| Formula | Symmetry | Case | Functional | Remark | Result |
|---|---|---|---|---|---|
| NiSi<sub>2</sub>(111)/monolayer HfS<sub>2</sub> | - | - | ML-r²SCAN+rVV10 | - | unrelaxed work of separation 0.51 J/m² |
| FeSc<sub>2</sub>(PO<sub>4</sub>)<sub>3</sub> | C2 | (10-1)-oriented surface, from the bulk band edges | ML-HSE | - | ionization energy 8.79 eV |
| HgS | Pbcm | temperature: 300 | ML-r²SCAN | - | mean lattice thermal conductivity with one isotope of each element at 300 K by the Boltzmann equation in r2SCAN 1.17 W/(m K) |
| BAs<sub>3</sub>N | P1 | neutral N vacancy (V<sub>N</sub>), N-rich limit | ML-r²SCAN | - | defect formation energy 7.43 eV |
| cubic Co<sub>2</sub>MnSi(110) grown on cubic GaAs(100), fit 2 | - | - | ML-r²SCAN+rVV10 | this method failed a lab check | work of separation 2.36 J/m² |
| Sr<sub>2</sub>V<sub>2</sub>O<sub>7</sub> | P-1 | - | ML-r²SCAN | - | static permittivity 10.7 |
| MnIn<sub>4</sub>ON<sub>4</sub> | Cmc2<sub>1</sub> | (021)-oriented surface | ML-r²SCAN | - | work function 4.56 eV |
| AlHgKTe3 | C2221 | - | ML-HSE | - | predicted band gap 1.85 eV |
| P63/mmc Co(10-11) on Pnnm FeSe2(001) | - | - | ML-r²SCAN+rVV10 with HSE06 band edges | this method failed a lab check | electron barrier 1.11 eV |
| Sr<sub>3</sub>Mg<sub>5</sub>Zn<sub>10</sub>Sb<sub>12</sub> | C2 | - | ML-HSE | - | electronic permittivity 13.5 |
| Ge<sub>6</sub>Si<sub>10</sub>Te<sub>58</sub>Se<sub>26</sub> glass (at.%) | - | - | ML-r²SCAN+D3 | a learned potential made the glass | formation energy -0.04 eV/atom |
| ordered NdGa<sub>0.5</sub>Al<sub>0.5</sub>O<sub>3</sub> | P2<sub>1</sub>/c | - | ML-HSE | - | static permittivity 20.0 |
| ZrW2 on InAs(001) | - | - | ML-r²SCAN | - | interface energy 0.20 J/m² |
| Ca<sub>2</sub>Ti | I4/mcm | (211)-oriented surface | ML-r²SCAN | - | surface energy 0.62 J/m2 |
| C<sub>15</sub>H<sub>15</sub>PO | P4mm | - | ML-r²SCAN+rVV10 | - | hole mass 7.1 m_e |
| BaFeCoH6 | Ccce | - | ML-r²SCAN | - | energy of formation -0.24 eV/atom |
| amorphous Se35Ge34Zn24Si7 oxide | - | - | ML-r²SCAN+rVV10 | a learned potential made the glass | density 4.20 g/cm³ |
| Rb<sub>2</sub>SrThO<sub>4</sub> | P2/m | (001)-oriented surface, from the bulk band edges | ML-HSE | - | ionization energy 2.21 eV |
| MnIr on amorphous ZrO2 | - | - | ML-r²SCAN | a learned potential made the glass | unrelaxed work of separation 2.42 J/m² |
| V<sub>2</sub>PbWSO<sub>12</sub> | Pmmn | - | ML-r²SCAN+rVV10 | - | hole mass 2.93 m_e |
| SiO<sub>2</sub>–K<sub>2</sub>O–HfO<sub>2</sub> glass (72.1 mol% SiO<sub>2</sub>, 16.3 mol% K<sub>2</sub>O, 11.6 mol% HfO<sub>2</sub>) | - | - | ML-r²SCAN with HSE06's shift | a learned potential made the glass; this method failed a lab check | predicted Tauc gap 6.22 eV |
| Mg<sub>3</sub>Ag<sub>2</sub> | I4/mmm | (001)-oriented surface | ML-r²SCAN | - | work function 3.50 eV |
| Na<sub>4</sub>(SeTe)(CO<sub>3</sub>) | P3m1 | - | an ML model of an optimally tuned hybrid with spin-orbit coupling | - | predicted band gap 3.08 eV |
| Ba<sub>3</sub>ZnTiCrO<sub>9</sub> | P6<sub>3</sub>mc | - | ML-HSE | - | static permittivity 21.1 |